# Properties predicted by machine learning for materials that may not exist (not first-principles results)

glassy Si₂₈Al₄.₂Mg₂.₈O₆₅ was studied in an ML model of a learned potential, where its volumetric mass density equals 2.27 g/cm^3.

glassy Sr₃₂.₉Ge₁₄.₈O₃₁.₉N₂₀.₄ was studied in an ML model of a learned potential, where its volumetric mass density equals 4.32 g/cm^3.

Within an ML model of a learned potential, glassy Si₁₉La₁₅.₂Ta₂.₃Y₁.₅O₄₈.₃N₁₃.₆ is found to have a volumetric mass density of 4.84 g/cm^3.

Within an ML model of a learned potential, glassy GeSbSe (atomic ratio Ge:Sb:Se = 14:20:66) is found to have a volumetric mass density of 4.62 g/cm^3.

glassy AsSbSe (atomic ratio As:Sb:Se = 9:7:84) was studied in an ML model of a learned potential, where its volumetric mass density equals 4.34 g/cm^3.

Within an ML model of a learned potential, glassy GeSiSe (atomic ratio Ge:Si:Se = 40:14:46) is found to have a volumetric mass density of 4.19 g/cm^3.

Within an ML model of a learned potential, glassy Si₂₁.₈Ta₉Sc₁.₃O₆₇.₉ is found to have a volumetric mass density of 3.59 g/cm^3.

glassy Si₁₃.₃Al₁₂.₉Y₁₀.₅Mg₃.₆O₄₇.₆N₁₁.₉ was studied in an ML model of a learned potential, where its volumetric mass density equals 3.54 g/cm^3.

glassy Sr₁₆.₉Si₁₅.₇Al₇.₆O₅₉.₈ was studied in an ML model of a learned potential, where its volumetric mass density equals 3.43 g/cm^3.

Within an ML model of a learned potential, glassy Al₂₅.₄Y₆Si₄.₈Sr₃.₆O₆₀.₂ is found to have a volumetric mass density of 3.37 g/cm^3.

glassy Ti₂₂Si₁₁.₆Ta₂.₅O₄₄.₇N₁₉.₂ was studied in an ML model of a learned potential, where its volumetric mass density equals 4.14 g/cm^3.

Within an ML model of a learned potential, glassy AsS (atomic ratio As:S = 43:57) is found to have a volumetric mass density of 3.04 g/cm^3.